# A fitted model's guesses for possibly hypothetical materials (not simulated directly)

ML-r2SCAN run on CsInO2 (No. 33) finished: hole effective mass along the c axis = 3.9 m₀
ML-r2SCAN run on KO2 (No. 71) finished: hole effective mass along the c axis = 5.2 m₀
ML-r2SCAN run on Sc4SiGeO10 (No. 141) finished: hole effective mass along the c axis = 4.3 m₀
ML-r²SCAN+U+rVV10 run on V3SBr4Cl3 (No. 8) finished: hole effective mass along the c axis = 7.1 m₀
ML-r2SCAN run on SrZnOSe (No. 62) finished: hole effective mass along the c axis = 1.93 m₀
ML-r²SCAN+rVV10 run on CHCl3 (No. 62) finished: hole effective mass along the c axis = 6.2 m₀
ML-r2SCAN run on CsZnScF6 (No. 74) finished: hole effective mass along the c axis = 7.0 m₀
ML-r2SCAN run on AgZn4F7 (No. 44) finished: hole effective mass along the c axis = 5.9 m₀